* tetragonal Sc3Ti2Pt (#123): ML-r²SCAN lowest plasmon 13 eV
* Zr3Os2Cd2 (I4/mmm): ML-r²SCAN lowest plasmon 13 eV
* orthorhombic Cu2Pd13Pt (#71): ML-r2SCAN+rVV10 lowest plasmon 9 eV
* tetragonal Zn2CuCa (#134): ML-r²SCAN lowest plasmon 12 eV
* tetragonal La2Ni4RuSi3 (#115): ML-r²SCAN lowest plasmon 15 eV
* rhombohedral YV6Sn4 (#166): ML-r²SCAN lowest plasmon 17 eV
* trigonal MgSc2Se3 (#164): ML-r²SCAN lowest plasmon 2 eV
* LaAg2CuF8 (P-1): ML-r²SCAN lowest plasmon 2 eV
* monoclinic Mg5Sc10In12Ge3 (#13): ML-r²SCAN lowest plasmon 13 eV
* ZrPd4Zn2In (P4/mmm): ML-r²SCAN lowest plasmon 12 eV
* HfTiPt4Al2 (P-6m2): ML-r²SCAN lowest plasmon 15 eV
* orthorhombic Ce6Si2Os2PdAu2 (#38): ML-r²SCAN lowest plasmon 13 eV
* orthorhombic HfMoAs2 (#62): ML-r²SCAN lowest plasmon 21 eV
* Ru4Sb5 (Pbcm): ML-r²SCAN lowest plasmon 19 eV
* cubic PdBi2Se4 (#227): ML-r²SCAN lowest plasmon 16 eV
* monoclinic Au8NiSi2 (#10): ML-r²SCAN lowest plasmon 13 eV
* trigonal Zr4Si7SnRu4 (#157): ML-r²SCAN lowest plasmon 19 eV
* tetragonal Ca2Hf2Sn2O (#139): ML-r²SCAN lowest plasmon 14 eV
* tetragonal La4Co (#87): ML-r²SCAN lowest plasmon 10 eV
* tetragonal TiPd9Bi2 (#123): ML-r²SCAN lowest plasmon 13 eV
* orthorhombic Hf3ZrB24 (#65): ML-r²SCAN lowest plasmon 7 eV
* orthorhombic Ti4Ga2Cu (#65): ML-r²SCAN lowest plasmon 16 eV
* hexagonal Ba2Pt4Ge3P (#186): ML-r²SCAN lowest plasmon 13 eV
* orthorhombic Mg2CuZn (#63): ML-r²SCAN lowest plasmon 12 eV